* B2HLaNi2 (F222): ML-r²SCAN resistivity at 300 K 32.5 μΩ cm
* Sr5Al12B6S11O21 (P-1), (1-20) surface: ML-r²SCAN surface energy 0.89 J/m2